Estimates, from a fitted model

# ML-estimated band gap [eV]; ML-estimated Debye temperature [kelvins]; ML-estimated linear thermal expansion coefficient [10⁻⁶/K]; ML-estimated mean atomic volume [Å³]; ML-estimated heat conductivity [W/(m K)]
monoclinic Cs3PrV2O8 (P21/m) = 3.63 251 19.5 19.48 1.27
Cu2Zn0.61Cd0.39SnS4 = 1.42 290 9.3 20.5 2.89
SrBiNdS2O2 = 2.03 259 13.8 20.7 1.22
As0.98Si0.02S = 2.32 169 31.5 25.3 1.63
Sn0.7Ge0.3S2 = 2.71 212 10.6 25.0 2.49
Hf0.01Zr0.99Se2 = 1.13 218 14.0 25.1 5.8
yttrium(III) selenide = 2.22 246 10.0 27.8 2.59
Tc2ZrO9 = 2.77 310 10.8 15.32 3.50
Ga0.94In0.06N = 3.03 604 4.1 11.73 42.9
Sn0.94Fe0.06O2 = 3.68 542 4.3 11.76 43.1
SeS0.97O0.03 = 2.14 149 31.9 26.9 1.51
Bi8SbAuBr8.97F0.03 = 1.03 120 26.4 32.8 0.305
ZrAgInO4 = 3.14 337 6.7 13.50 2.72
AgGa2AsS2 = 1.75 272 6.4 21.8 1.31
TmCr0.96As0.04O3 = 3.17 523 8.7 10.78 3.72
CoAgSe2 = 0.42 207 11.7 18.99 4.44
Er2Pd2O7 = 1.53 440 7.8 11.53 4.81
orthorhombic NaNb0.94Ta0.06Se2O7 (Cmc21) = 3.70 335 18.7 14.22 1.47
BaC6O4N2H6 = 3.57 286 23.7 11.00 1.80
Zn0.83Y0.17O = 3.41 411 5.6 12.69 8.2
Ba2Nd0.75La0.25NbO6 = 3.93 362 7.9 15.83 1.51
LiPtSe0.15F4.85 = 1.97 253 23.3 12.51 1.40
BaSb1.8Si0.2 (P21/m) = 0.38 184 16.4 35.0 0.78
Nb2Sb2BaS9 = 1.47 239 13.7 23.9 0.80